At the ML-r2SCAN+rVV10 level, Be4H6P2Si3 (space group P1, no. 1) shows an enthalpy of formation of -0.10 eV atom⁻¹.

According to ML-r2SCAN+rVV10, a neutral Cl vacancy in C9H10ClNO2 (space group P-1) (Cl-rich) has a ΔEf of 2.47 eV.

At the ML-HSE06 level, Ba10O25V6 (space group P-6, no. 174) shows a high-frequency dielectric constant of 3.33.

According to ML-r2SCAN, a neutral Co vacancy in CoFeLaP2 (space group I-4m2, no. 119) (under cobalt-rich conditions) has a ΔEf of 1.02 eV.

According to ML-r2SCAN, CaCuLiZr (space group F-43m, no. 216) has an estimated bandgap energy of 0.00 eV.

At the ML-r2SCAN+rVV10 level, CuCdGaS3 (space group Cc) shows an enthalpy of formation of -0.70 eV atom⁻¹.

At the ML-HSE06 level, InTiF4 (space group C2/c) shows an estimated bandgap energy of 2.65 eV.

According to ML-r2SCAN, AuNa2S6V3 (space group I-4, no. 82) has a bulk modulus K of 44.7 GPa.

At the ML-r2SCAN level, the BeCu4Os3 (110) surface (space group P4/mmm, no. 123) shows a γ_surf of 2.04 J/m^2.

At the ML-DD-RSH-CAM level, substitutional In on the Zr site in Mn2Se4Zr (space group P4_122, no. 91) (remark: further charges may be stable) shows a (0/-) defect level above the top of the valence band of 0.14 eV.

At the ML-r2SCAN level, Ca2In3S8Ti (space group R-3m, no. 166) shows an electron band mass of 1.14 m₀.

According to ML-r2SCAN+rVV10, the (001) surface of HfTi3N2 (space group Amm2) has a work function φ of 3.74 eV.

At the ML-r2SCAN level, Rb3Sb10Sn6TlZn7 (space group R3c, no. 161) (temperature: 300) shows an average lattice thermal conductivity κL at 300 K without isotope scattering (Boltzmann transport equation, r2SCAN) of 0.41 W/(m·K).

According to ML-r2SCAN with HSE06 band edges, substitutional N on the O site in BiO4Sb (space group C2/c, no. 15) (in the growth environment that most promotes this defect) (remark: further charges may be stable) has an E_form (EF at midgap) of 3.20 eV.

According to ML-r2SCAN, Na2Sc2O(CO3)2 (space group P-31c) has an electron band mass of 2.49 m₀.

According to ML-HSE06 with spin-orbit coupling where it matters, over all directions, YAl3C3 (space group P63/mmc) has an electron band mass of 0.31 m₀.

According to ML-r2SCAN+rVV10, Pa-3 SrN2O6(111) on Pm-3m RbMnF3(100) (remark: this method failed a lab check) has a work per unit area to separate the interface into two free surfaces of 0.50 J/m^2.

According to ML-r2SCAN, O8Se4Si3Sr6 (space group Pc, no. 7) has a high-frequency dielectric constant of 3.76.

According to ML-r2SCAN, AlHf2O3 (space group Pm, no. 6) has an estimated bandgap energy of 0.00 eV.

According to ML-r2SCAN, the AuCa4Ir (101) surface (space group C2/c, no. 15) has a γ_surf of 0.63 J/m^2.

According to ML-r2SCAN+rVV10, AgAl2CuO4 (space group P-6m2, no. 187) has a bulk modulus K of 186 GPa.

According to ML-r2SCAN, MnRu on amorphous HfO2 (remark: a learned potential made the glass; this method failed a lab check) has an effective work function of 4.27 eV.

At the ML-G0W0 with spin-orbit coupling level, MnS2Zn (space group I-42d, no. 122) shows an estimated bandgap energy of 3.66 eV.

At the ML-r2SCAN level, a single copper impurity atom in Ag (space group P6_3/mmc, no. 194) shows a ΔH_sol (elemental solute reference) of 0.44 eV.